# Estimates from a network trained on simulations for possibly hypothetical materials

When an amorphous SiO2/HfO2 gate stack with 50% Na–50% In oxide dipole layer is calculated with ML-r2SCAN meta-GGA (remark: a learned potential made the glass; this method failed a lab check; the HfO2 is largely crystalline), the ΔVth is -0.987 V.
We ran ML-rev-vdW-DF2 on Ga2SeAs (P-3m1) and found that its ΔHf is -0.38 eV per atom.
When amorphous Te52Se27Zr21 is calculated with ML-r2SCAN+rVV10 (remark: a learned potential made the glass), the formation energy is -0.48 eV per atom.
We ran ML-r2SCAN meta-GGA on orthorhombic CoMnTb (Cmcm) and found that its B0 is 77 GPa.
When Ag_i migration in tetragonal AgInSe2 (I-42d) (ion charge: 1, path: the easiest) is calculated with ML-HSE06 on a learned potential's paths, the migration energy is 0.07 eV.
We ran ML-HSE06 hybrid DFT on a Va_S center in tetragonal AgGaS2 (I-42d) (remark: further charges may be stable) and found that its transition level ε(0/1-) measured from the VBM is 1.88 eV.
When the (02-1) surface of ScSn3Bi5 (P1) is calculated with ML-r2SCAN+rVV10, the surface formation energy is 0.49 J/m².
We ran ML-r2SCAN meta-GGA on amorphous Si68Al32 oxynitride with 20% N (remark: a learned potential made the glass) and found that its estimated Eg including tail states is 3.90 eV.
When tetragonal CsCuTe2 (P4/nmm) is calculated with ML-r2SCAN meta-GGA, the shear modulus G is 9.1 GPa.
When hexagonal Cu3W (P63/mmc) is calculated with ML-r2SCAN, quasi-harmonic to first order, the r²SCAN orientation-averaged coefficient of linear thermal expansion at 300 K is 11.4 ppm/K.
We ran ML-r2SCAN+rVV10 on C28H40B2N8Ni (P-1) and found that its ΔHf is -0.08 eV per atom.
We ran ML-r2SCAN meta-GGA on LaTi2Sn (Cmcm) and found that its plasma energy ħω_p is 1.71 eV.